Bi2InO4Cl (P4/mmm); ML-r2SCAN meta-GGA; incompressibility 83 GPa
Y₂Sc₂Sn₆Sb₂As₇ (R3m); ML-r2SCAN+rVV10; incompressibility 63 GPa
Sr9MnNiO8 (P63/mmc); ML-r2SCAN+U; incompressibility 77 GPa
potassium promethium chromium oxide (KPmCr₂O₈) (P3̄m1); ML-r2SCAN+rVV10; incompressibility 37.0 GPa
intermetallic Rh₃Fe₅ZnLu₃ (Cmm2); ML-r2SCAN+rVV10; incompressibility 139 GPa
Ti₅VInSi₂C₃ (P3m1); ML-r2SCAN meta-GGA; incompressibility 165 GPa
TbCrO3 (Pnma); ML-r2SCAN+rVV10; incompressibility 214 GPa
KInSiSe₄ (P1); ML-r2SCAN+rVV10; incompressibility 19.6 GPa